These calculated values have been blurred a little, so none is exact.

We consider Ge on Si's site next to interstitial O in beta-Si3N4 (P63/m), for which the approximate HSE06 binding energy (positive if they attract) (between neutral defects) is about 0.3 eV.
We report the approximate HSE06 binding energy (positive if they attract) (between neutral defects) for Si on Hf's site next to Y on Hf's site in monoclinic HfO2 (P21/c) as about 1.2 eV.
If approximate HSE06 is used for O on P's site next to a vacancy of Ga in zinc-blende GaP (F-43m) (remark: v_Ga can rearrange into a lower defect), the resulting binding energy (positive if they attract) (between neutral defects) is 2.47 eV.
Entry for the H$_{\mathrm{i}}$–Ga$_{\mathrm{Ge}}$ complex in rutile germanium dioxide (P4$_{2}$/mnm): approximate HSE06 binding energy (positive if they attract) (between neutral defects) = about 4.8 eV.
When the Li$_{\mathrm{i}}$–Al$_{\mathrm{Ge}}$ complex in germanium is treated with approximate HSE06, the binding energy (positive if they attract) (between neutral defects) is 0.96 eV.
Within approximate HSE06, the binding energy (positive if they attract) (between neutral defects) for the Te$_{\mathrm{P}}$–Mg$_{\mathrm{Ga}}$ complex in gallium phosphide comes to about 2.55 eV.
As for the S$_{\mathrm{O}}$–Lu$_{\mathrm{Hf}}$ complex in monoclinic hafnium oxide (remark: a level of Lu_Hf–S_O may be missing), the binding energy (positive if they attract) (between neutral defects) with approximate HSE06 comes out at 1.13 eV.
In the approximate HSE06 description of the H$_{\mathrm{i}}$–V$_{\mathrm{Si}}$ complex in beta-silicon nitride (remark: the host may rearrange around v_Si–H_i(0); v_Si can rearrange into a lower defect), the binding energy (positive if they attract) (between neutral defects) is 5.2 eV.
